Estimates, from a fitted model

For each compound: ML-estimated E_g [eV]; ML-estimated formation enthalpy [eV/atom]
Al₂CoCl₈ (C2/m, no. 12): 4.03, -1.59
Gd₄TiSe₃.₇₅Te₀.₂₅O₄: 0.30, -2.84
CrSm₂I₂O₁₁: 2.74, -1.91
Zn₀.₂₃Mn₀.₇₇Sc₂O₄: 4.05, -3.38
Ge0.22Sn0.78O2: 3.82, -1.96
La₄Mo₀.₆Ge₃S₅.₄O₆ (R-3, no. 148): 2.36, -2.33
MgMnO₂: 4.29, -2.58
Zn₂Se₃O₈: 4.36, -1.21
Ag2Ga2GeSe6: 1.96, -0.49
Zn₀.₇₇Y₀.₂₃O: 3.35, -2.31
H₄SnO₂Cl₁.₉₅I₀.₀₅: 4.24, -1.03
Fe0.17Zr0.75Hf0.25Se2: 0.38, -1.40
Ba3MoO3 (P63/m): 1.14, -2.32
Ba0.7Sr1.3ZnWO6: 3.60, -2.72
As₀.₇Sb₀.₃F₅: 6.56, -2.21
Zn₀.₁Fe₂.₉O₄: 1.70, -1.68
Mg₂Zr₀.₀₂Ti₀.₉₈O₄: 4.23, -3.21
La₁.₆Ti₀.₄N₀.₆₆O₂.₂₈: 2.21, -3.20
CuBi₄O₇: 1.65, -1.18
WS₀.₀₄Se₁.₉₆: 1.60, -0.64
CsPbBr₂.₁₈Cl₀.₈₂: 2.45, -1.48
TeFe₀.₃₇H₄.₆₃O₆: 3.04, -1.09
Na₀.₅Ge₀.₇Sn₀.₃Pb₁.₇₅S₄: 1.93, -0.59
Fe₀.₁Ni₀.₉O: 3.72, -1.30